Estimated by a model fitted to DFT

Formula & Space group & Case & Functional & Result \\
\hline
bixbyite In2O3 & Ia-3 & interstitial Cu next to interstitial N & estimated HSE & binding energy E$_{b}$ ((Cu$_{\mathrm{i}}$-N$_{\mathrm{i}}$)$^{••}$ from Cu$_{\mathrm{i}}^{•}$ + N$_{\mathrm{i}}^{•}$, > 0 is attractive) 0.25 eV \\
diamond cubic Si & Fd$\bar{3}$m & vanadium interstitial paired with a N interstitial & ML-estimated HSE & binding energy E$_{b}$ ((N$_{\mathrm{i}}$-vanadium$_{\mathrm{i}}$)$^{×}$ from N$_{\mathrm{i}}$′ + vanadium$_{\mathrm{i}}^{•}$, > 0 is attractive) 2.29 eV \\